Estimates, from a fitted model

Columns: ML-estimated band gap [eV]; ML-estimated bulk modulus K [GPa]
FeN0.99Sb0.01, 0.63 191
Ga6Te10Sn, 1.1 29.3
SmBiSe2O, 0.74 65
orthorhombic CsLaNd4S8 (Pbca), 2.5 55
tetragonal Ca1.8Mn0.2FeClO3 (P4/nmm), 2.0 89
Ni2BiBP2O9Se, 3.0 101
RbGaSe2, 2.7 23.8
Ag3Bi4B6ClO16, 2.9 66
tetragonal Na0.8K0.2Ag2PS4 (I-42m), 2.9 45.8
Ga0.86Sb1.14Te0.015, 0.61 52
CsNdGeS4, 3.3 24.0
KSb0.05Gd0.95Te2, 2.1 28.5
Cd0.1Hg0.9O, 2.1 54
Ag0.08Cs0.92InO3, 2.5 46.4
BiScSi2O7, 4.3 117
ordered Mg2.25Zn0.75As2, 1.4 53